compound & functional & remark & work of separation [J/m²] \\
\hline
anti-ThCr2Si2-type La$_{2}$BiO$_{2}$ (103)/cubic TiC (100) interface & ML-r2SCAN+rVV10 & this method failed a lab check & 1.2 \\